SrMg₇Mn₆Sn₂O₂₄ (#38) by ML-r2SCAN+U → electron density of states mass 2.17 m_e
AuPS4 (P-1) by ML-r2SCAN+rVV10 → vibrational free energy (298 K) -2 meV/atom
BaPd4Ga (Cmmm) by ML-r²SCAN → transverse sound speed 1.99 km/s
Sr₃LaY₂Ag₃S₃O₆ (#63), evaluated at temperature T = 300 K by ML-r²SCAN → isochoric heat capacity 2.04 MJ/(m³ K)